Learned estimates of DFT results for real and hypothetical materials (not calculations)

amorphous Si0.32Zr0.27Al0.21Ba0.2O1.7 was studied in ML-r2SCAN with HSE06's shift (remark: a learned potential made the glass; this method failed a lab check), where its predicted Tauc gap equals 5.7 eV.

amorphous La62Ta25Hf7Al6 oxide was studied in ML-r2SCAN with HSE06's shift (remark: a learned potential made the glass; this method failed a lab check), where its predicted Tauc gap equals 5.2 eV.

Within ML-r2SCAN with HSE06's shift, amorphous Al0.81Ti0.19Ox (remark: a learned potential made the glass; this method failed a lab check) is found to have a predicted Tauc gap of 4.3 eV.

amorphous S0.45Ta0.45Se0.1 was studied in ML-r2SCAN with HSE06's shift (remark: a learned potential made the glass; this method failed a lab check), where its predicted Tauc gap equals 2.5 eV.